Output of a DFT surrogate for known or invented materials

We ran ML-r²SCAN+rVV10 on Hf6Sc2Cu3Te4S12 (space group R3) and found that its interband ε2 (1 eV) is 1.0. We ran ML-r²SCAN on Pt3Ga2 (space group #194) and found that its interband ε2 (1 eV) is 32.